Estimated by a model fitted to DFT

Within ML-predicted r2SCAN+rVV10, R-3m Bi(01-12) on Pnnm PtGe2(110) is found to have a work of separation of 0.78 J/m².
Within ML-predicted r2SCAN+rVV10, Cmcm BaPd(010) grown on I4/m Nb₂₁S₈(110) is found to have a work of separation of 1.77 J/m².
I4/mmm MoSi₂(110) grown on Fm-3m ThO₂(111) was studied in ML-predicted r2SCAN+rVV10 (remark: this method failed a lab check: work of separation), where its work of separation equals 1.05 J/m².
Cmcm FeAl₆(100) grown on I4₁/amd Mo₂N(001) was studied in ML-predicted r2SCAN+rVV10, where its work of separation equals 3.05 J/m².
Fm-3m CaF₂(111) grown on F-43m ZnSe(111)B was studied in ML-predicted r2SCAN+rVV10, where its work of separation equals 0.59 J/m².
Within ML-predicted r2SCAN+rVV10, F-43m InAs(110) grown on I-42d CdSnAs₂(101) is found to have a work of separation of 0.73 J/m².
Within ML-predicted r2SCAN+rVV10, Pm-3m TmIn3(100) on Fm-3m BaO(100) (remark: this method failed a lab check: work of separation) is found to have a work of separation of 0.84 J/m².
Within ML-predicted r2SCAN+rVV10, Cmcm TiSi₂(001) grown on R3m InSe(0001) (remark: this method failed a lab check: work of separation) is found to have a work of separation of 0.42 J/m².
Pnma GaO₂H(100) grown on Cmc2₁ Al₄CO₄(010) was studied in ML-predicted r2SCAN+rVV10, where its work of separation equals 1.09 J/m².
Within ML-predicted r2SCAN+rVV10, I4/mcm V₅Si₃(110) grown on I4/mcm Mo₅Si₃(110) is found to have a work of separation of 5.91 J/m².
Within ML-predicted r2SCAN+rVV10, Y(0001) on top of rutile-type OsO₂(101) (remark: this method has passed no lab check, and failed one on pairs that react) is found to have a work of separation of 4.68 J/m².
Within ML-predicted r2SCAN+rVV10, Cmcm ZrSi₂(021) grown on Pm-3m TmMg(110) is found to have a work of separation of 2.93 J/m².
Zn(0001) on top of CrB-type YSi(010) was studied in ML-predicted r2SCAN+rVV10 (remark: this method has passed no lab check, and failed one on pairs that react), where its work of separation equals 1.86 J/m².
Within ML-predicted r2SCAN+rVV10, Im-3m Nb(100) on F-43m BN(110) (remark: this method failed a lab check: work of separation) is found to have a work of separation of 2.44 J/m².
Within ML-predicted r2SCAN+rVV10, Fd-3m LuIr2(110) on R-3c LaAlO3(11-20) (remark: this method failed a lab check: work of separation) is found to have a work of separation of 1.9 J/m².
Pm-3m ScAl₃(111) grown on Cmcm InVO₄(010) was studied in ML-predicted r2SCAN+rVV10 (remark: this method failed a lab check: work of separation), where its work of separation equals 2.11 J/m².